# Neural-network predictions for real and hypothetical materials

Na2CuScF7 (Pnma) / ML-r²SCAN / bandgap calculated with spin–orbit coupling (SOC) 1.38 eV
ordered Mg0.3Cd0.5Hg0.2Te0.5Se0.5 (R3m), at 300 K / ML-r2SCAN+rVV10 / frequency ω at which the normalized cumulative κL reaches 90% 84 1/cm
Zn4P6ON12 (I-43m), Si on N's site / ML-HSE (remark: further charges may be stable) / E_CBM - E(0/−1) 1.55 eV
NPd2Ni (Cmcm) / ML-r²SCAN / Re(ε) at 633 nm -3.1